Surrogate-model predictions

According to ML-predicted r²SCAN+rVV10, cubic SrO (100)/α-B6O (01-12) has a work of separation W_sep of 1.64 J/m^2. At the ML-predicted r²SCAN+rVV10 level, rhombohedral RbErO2 (0001)/cubic RbBr (100) shows a work of separation W_sep of 0.16 J/m^2. At the ML-predicted r²SCAN+rVV10 level, cubic CoGa (111)/hexagonal SrPd5 (0001) shows a work of separation W_sep of 3.84 J/m^2. At the ML-predicted r²SCAN+rVV10 level, P212121 GeF2(100) on I-42d AgAlS2(110) shows a work of separation W_sep of 0.41 J/m^2. According to ML-predicted r²SCAN+rVV10, orthorhombic Ta5B6 (010)/4H SiC (10-10) (remark: this method failed a lab check: work of separation) has a work of separation W_sep of 3.68 J/m^2. At the ML-predicted r²SCAN+rVV10 level, fcc Ag (100)/bcc Cs (100) shows a work of separation W_sep of 0.78 J/m^2. According to ML-predicted r²SCAN+rVV10, P21/m ZrTe3(10-1) on P4mm BaTiO3(110) (remark: this method failed a lab check: work of separation) has a work of separation W_sep of 0.77 J/m^2. At the ML-predicted r²SCAN+rVV10 level, W5Si3-structured W5Si3 (101) covered by CuZn (110) (remark: this method has passed no lab check, and failed one on pairs that react) shows a work of separation W_sep of 3.13 J/m^2. According to ML-predicted r²SCAN+rVV10, P63/mmc InSe(0001) on F-43m CdS(111)B has a work of separation W_sep of 0.37 J/m^2. At the ML-predicted r²SCAN+rVV10 level, Pm-3n Cr3Si(110) on F-43m InAs(110) (remark: this method failed a lab check: work of separation) shows a work of separation W_sep of 3.48 J/m^2. According to ML-predicted r²SCAN+rVV10, I4/mmm NbGa3(001) on P4/mmm MnPt(001) has a work of separation W_sep of 3.46 J/m^2. According to ML-predicted r²SCAN+rVV10, delafossite PtCoO2 (0001)/hexagonal LaSeF (0001) (remark: this method failed a lab check: work of separation) has a work of separation W_sep of 1.55 J/m^2. At the ML-predicted r²SCAN+rVV10 level, zinc-blende AlSb (110)/cubic GaN (100) shows a work of separation W_sep of 2.7 J/m^2. According to ML-predicted r²SCAN+rVV10, CoAl(110) on Sn-ended Ti2SnC(0001) (211 MAX structure) (remark: this method has passed no lab check, and failed one on pairs that react) has a work of separation W_sep of 2.68 J/m^2. According to ML-predicted r²SCAN+rVV10, I4/mmm Pa(101) on P6/mmm TaB2(10-11) has a work of separation W_sep of 3.94 J/m^2. According to ML-predicted r²SCAN+rVV10, hexagonal TiSe (10-10)/D0a TaNi3 (010) has a work of separation W_sep of 3.11 J/m^2. According to ML-predicted r²SCAN+rVV10, tetragonal TiAl3 (001)/bcc K (100) has a work of separation W_sep of 0.89 J/m^2. At the ML-predicted r²SCAN+rVV10 level, zircon-type YVO4 (100)/tetragonal HfO2 (101) shows a work of separation W_sep of 1.38 J/m^2. According to ML-predicted r²SCAN+rVV10, tetragonal CsAgO (110)/tetragonal HfO2 (101) has a work of separation W_sep of 0.51 J/m^2. According to ML-predicted r²SCAN+rVV10, tetragonal YSi2 (001)/fcc Ag (100) has a work of separation W_sep of 2.52 J/m^2. At the ML-predicted r²SCAN+rVV10 level, hexagonal Tc (0001)/hexagonal ZrNi3 (0001) shows a work of separation W_sep of 4.88 J/m^2. At the ML-predicted r²SCAN+rVV10 level, Cmc21 MoP2(010) on P6/mmm TaB2(10-11) shows a work of separation W_sep of 1.49 J/m^2. According to ML-predicted r²SCAN+rVV10, tetragonal TiAlN2 (001) [rock salt (100)]/trigonal CaZn2As2 (0001) (remark: this method failed a lab check: work of separation) has a work of separation W_sep of 1.19 J/m^2. At the ML-predicted r²SCAN+rVV10 level, I4/mmm TaNi2(110) on P63/mmc C(0001) shows a work of separation W_sep of 0.81 J/m^2.